Surrogate-model predictions

Q: What does ML-predicted r2SCAN+rVV10 give for a film of Nb3Au(100) (Pm-3n) on PtGe(001) (Pnma)?
A: The ideal work of separation is 3.69 J/m².

Q: What does ML-predicted r2SCAN+rVV10 give for Al3Sc(111) on a NaF(001) (rock salt type) substrate (remark: this method failed a lab check: a work of adhesion's change between two substrates)?
A: The ideal work of separation is 0.39 J/m².

Q: What does ML-predicted r2SCAN+rVV10 give for a film of MnIr(110) (P4/mmm) on CuInS2(110) (I-42d) (remark: this method failed a lab check: work of separation)?
A: The ideal work of separation is 2.18 J/m².

Q: What does ML-predicted r2SCAN+rVV10 give for P63/mmc Ta2AlC(0001) on I41/amd Mo2N(101)?
A: The ideal work of separation is 5.12 J/m².

Task: estimate the ML-predicted r2SCAN+rVV10 result for Ce(001) on a TaN-ended Ta2N(11−21) (ε-Fe2N type) substrate (remark: this method has passed no lab check, and failed one on pairs that react).
Answer: ideal work of separation 2.91 J/m²

Task: estimate the ML-predicted r2SCAN+rVV10 result for Pb(001) on a TiSi2(010) (C54 structure) substrate (remark: this method has passed no lab check, and failed one on pairs that react).
Answer: ideal work of separation 1.22 J/m²

Q: What does ML-predicted r2SCAN+rVV10 give for a film of CaWO4(001) (I41/a) on NaN3(01-12) (R-3m)?
A: The ideal work of separation is 0.57 J/m².

Task: estimate the ML-predicted r2SCAN+rVV10 result for a film of NdGa2(0001) (P6/mmm) on GaSe(0001) (P-6m2) (remark: this method failed a lab check: work of separation).
Answer: ideal work of separation 1.33 J/m²

Task: estimate the ML-predicted r2SCAN+rVV10 result for a film of BaAg5(10-10) (P6/mmm) on Ba2PbO4(001) (I4/mmm) (remark: this method failed a lab check: work of separation).
Answer: ideal work of separation 1.09 J/m²

Q: What does ML-predicted r2SCAN+rVV10 give for a film of TaN(10-10) (P-62m) on Pd7Se2(001) (P21/c)?
A: The ideal work of separation is 3.56 J/m².

Q: What does ML-predicted r2SCAN+rVV10 give for I-4 Zr3Te(110) on I4/m Ba2CaWO6(112) (remark: this method failed a lab check: work of separation)?
A: The ideal work of separation is 2.47 J/m².

Task: estimate the ML-predicted r2SCAN+rVV10 result for a film of AlGaAs2(112) (P-4m2) [zincblende (110)] on NaInSe2(10-14) (R-3m).
Answer: ideal work of separation 0.61 J/m²